tetragonal Ba<sub>4</sub>Hf<sub>3</sub>O<sub>10</sub> in I4/mmm, no. 139, substitutional Er on the Ba site, growth conditions most conducive to defect formation by ML-r²SCAN with HSE06 band edges (remark: further charges may be stable) -> E<sub>form</sub> at the VBM (q = 0) 2.72 eV
Ag6SnWSe8 in F-43m, F on Se's site, in the growth that favours it most by ML-r²SCAN with HSE06 band edges (remark: further charges may be stable) -> E<sub>form</sub> at the VBM (q = 0) 1.44 eV
RuS2 in Pa-3, O on S's site, in the growth that favours it most by ML-r²SCAN with HSE06 band edges (remark: further charges may be stable) -> E<sub>form</sub> at the VBM (q = 0) 0.96 eV
monoclinic CdCuGaS<sub>3</sub> in Cm, no. 8, substitutional Ho on the Cd site, growth conditions most conducive to defect formation by ML-r²SCAN with HSE06 band edges (remark: further charges may be stable) -> E<sub>form</sub> at the VBM (q = 0) 1.98 eV
tetragonal BeTe<sub>2</sub>Zn in I-42d, no. 122, Be vacancy, growth conditions most conducive to defect formation by ML-r²SCAN with HSE06 band edges (remark: further charges may be stable) -> E<sub>form</sub> at the VBM (q = 0) 1.81 eV
tetragonal ordered In<sub>0.5</sub>Al<sub>0.5</sub>As in P-4m2, no. 115, substitutional C on the As site, growth conditions most conducive to defect formation by ML-r²SCAN+rVV10 with HSE06 band edges (remark: further charges may be stable) -> E<sub>form</sub> at the VBM (q = 0) 2.55 eV
monoclinic Ag<sub>2</sub>Al<sub>2</sub>S<sub>5</sub>Zn in Cm, no. 8, substitutional Mg on the Al site, growth conditions most conducive to defect formation by ML-r²SCAN with HSE06 band edges (remark: further charges may be stable) -> E<sub>form</sub> at the VBM (q = 0) 0.62 eV
cubic GaN in F-43m, no. 216, substitutional S on the N site, growth conditions most conducive to defect formation by ML-r²SCAN with HSE06 band edges (remark: further charges may be stable) -> E<sub>form</sub> at the VBM (q = 0) 2.50 eV
monoclinic B<sub>2</sub>S<sub>6</sub>Sr<sub>3</sub> in C2/c, no. 15, substitutional F on the S site, growth conditions most conducive to defect formation by ML-r²SCAN with HSE06 band edges (remark: further charges may be stable) -> E<sub>form</sub> at the VBM (q = 0) 2.23 eV
rhombohedral C<sub>2</sub>CaMgO<sub>6</sub> in R-3, no. 148, substitutional Li on the Ca site, growth conditions most conducive to defect formation by ML-r²SCAN with HSE06 band edges (remark: further charges may be stable) -> E<sub>form</sub> at the VBM (q = 0) 1.69 eV
rhombohedral Al<sub>2</sub>B<sub>2</sub>BaO<sub>7</sub> in R32, no. 155, substitutional Ni on the Al site, growth conditions most conducive to defect formation by ML-r²SCAN with HSE06 band edges (remark: further charges may be stable) -> E<sub>form</sub> at the VBM (q = 0) 1.64 eV
monoclinic STe<sub>2</sub>Zn<sub>3</sub> in Cc, no. 9, S on the Zn site, growth conditions most conducive to defect formation by ML-r²SCAN with HSE06 band edges (remark: further charges may be stable) -> E<sub>form</sub> at the VBM (q = 0) 2.87 eV